Estimated by a model fitted to DFT

| Compound | Space group | System | Theory | Result |
|---|---|---|---|---|
| BN | F-43m | Mo on B's site next to a vacancy of B | estimated HSE | complex binding energy for $\mathrm{Mo_{B}}$[+] + $\mathrm{V_{B}}$[3-] ⇌ ($\mathrm{Mo_{B}}$–$\mathrm{V_{B}}$)[2-] (energy released on pairing) 3.62 eV |
| germanium-I | - | ($\mathrm{Cu_{i}}$–$\mathrm{Bi_{Ge}}$) defect complex | ML-estimated HSE | complex binding energy for $\mathrm{Bi_{Ge}}$[+] + $\mathrm{Cu_{i}}$[+] + 2 e⁻ ⇌ ($\mathrm{Bi_{Ge}}$–$\mathrm{Cu_{i}}$)[0] (energy released on pairing) -0.04 eV |
| elemental silicon-I | - | ($\mathrm{Zn_{Si}}$–$\mathrm{Pd_{Si}}$) defect complex | ML-HSE | complex binding energy for $\mathrm{Pd_{Si}}$[0] + $\mathrm{Zn_{Si}}$[-] ⇌ ($\mathrm{Pd_{Si}}$–$\mathrm{Zn_{Si}}$)[-] (energy released on pairing) 1.36 eV |
| zinc blende ZnSe | - | ($\mathrm{H_{i}}$–$\mathrm{La_{Zn}}$) defect complex | ML-predicted HSE | complex binding energy for $\mathrm{La_{Zn}}$[+] + $\mathrm{H_{i}}$[-] ⇌ ($\mathrm{La_{Zn}}$–$\mathrm{H_{i}}$)[0] (energy released on pairing) 0.77 eV |
| zinc blende gallium(III) arsenide | - | ($\mathrm{P_{Ga}}$–$\mathrm{Be_{Ga}}$) defect complex | ML-predicted HSE | complex binding energy for $\mathrm{Be_{Ga}}$[-] + $\mathrm{P_{Ga}}$[0] ⇌ ($\mathrm{Be_{Ga}}$–$\mathrm{P_{Ga}}$)[-] (energy released on pairing) 0.1 eV |
| InGaZnO$_{4}$ (indium gallium zinc oxide) | P2/m | ($\mathrm{Ti_{Zn}}$–$\mathrm{Li_{Zn}}$) defect complex, compositionally ordered alloy | ML-estimated HSE | complex binding energy for neutral pair from neutral constituents (energy released on pairing) 3.26 eV |
| zinc blende cadmium(II) telluride | - | ($\mathrm{N_{i}}$–$\mathrm{Ag_{Cd}}$) defect complex | ML-estimated HSE | complex binding energy for neutral pair from neutral constituents (energy released on pairing) 0.83 eV |
| zinc-blende GaP | F-43m | Si on Ga's site next to Y on Ga's site | surrogate HSE | complex binding energy for neutral pair from neutral constituents (energy released on pairing) 0.11 eV |